Compound  Method  Remark  Electron barrier height [eV]
Zn (101̄0)/1L-GeS junction  ML-r2SCAN+rVV10 with HSE06 band edges  this method failed a lab check  0.94
In (001)/1L-MoTe₂ junction  ML-r2SCAN+rVV10 with HSE06 band edges  this method failed a lab check  0.46
Mg (101̄0)/1L-MoS₂ junction  ML-r2SCAN+rVV10 with HSE06 band edges  this method failed a lab check  0.35
Cu (111)/1L-PtS₂ junction  ML-r2SCAN+rVV10 with HSE06 band edges  this method failed a lab check  1.02
Al (110)/1L-WSSe (S side down) junction  ML-r2SCAN+rVV10 with HSE06 band edges  this method failed a lab check  0.31
monolayer GaSe on Cd(0001)  ML-r2SCAN+rVV10 with HSE06 band edges  this method failed a lab check  0.51
NbS₂/1L-SnSe junction  ML-r2SCAN+rVV10 with HSE06 band edges  this method failed a lab check  1.55
Cu (110)/1L-GeSe junction  ML-r2SCAN+rVV10 with HSE06 band edges  this method failed a lab check  0.86
Zn (101̄0)/1L-MoS₂ junction  ML-r2SCAN+rVV10 with HSE06 band edges  this method failed a lab check  0.47
Ir (111)/1L-Bi₂Te₃ junction  ML-r2SCAN+rVV10 with HSE06 band edges  this method failed a lab check  -0.59
CuZn (110)/1L-PtSe₂ junction  ML-r2SCAN+rVV10 with HSE06 band edges  this method failed a lab check  0.89
Sn (101)/1L-BiOBr junction  ML-r2SCAN+rVV10 with HSE06 band edges  this method failed a lab check  -0.35
Zn (101̄0)/1L-GaTe junction  ML-r2SCAN+rVV10 with HSE06 band edges  this method failed a lab check  0.70
Ta₂Se/1L-BiOBr junction  ML-r2SCAN+rVV10 with HSE06 band edges  this method failed a lab check  -0.41
Nb₂CS₂/1L-GaSe junction  ML-r2SCAN+rVV10 with HSE06 band edges  this method failed a lab check  2.23
As (0001)/1L-WSi₂N₄ junction  ML-r2SCAN+rVV10 with HSE06 band edges  this method failed a lab check  1.50
NbS₂/1L-MoSi₂N₄ junction  ML-r2SCAN+rVV10 with HSE06 band edges  this method failed a lab check  2.00
monolayer BiOI on PdBi2  ML-r2SCAN+rVV10 with HSE06 band edges  this method failed a lab check  -0.48
Pb (111)/1L-arsenene junction  ML-r2SCAN+rVV10 with HSE06 band edges  this method failed a lab check  0.59
monolayer Bi2Se3 on Ir(110)  ML-r2SCAN+rVV10 with HSE06 band edges  this method failed a lab check  -0.53
NbN (100)/1L-arsenene junction  ML-r2SCAN+rVV10 with HSE06 band edges  this method failed a lab check  0.34
Al (110)/1L-Bi₂Se₃ junction  ML-r2SCAN+rVV10 with HSE06 band edges  this method failed a lab check  -0.85
Ta (111)/1L-WSSe (Se side down) junction  ML-r2SCAN+rVV10 with HSE06 band edges  this method failed a lab check  0.70
monolayer WSSe (Se side down) on Au(111)  ML-r2SCAN+rVV10 with HSE06 band edges  this method failed a lab check  1.15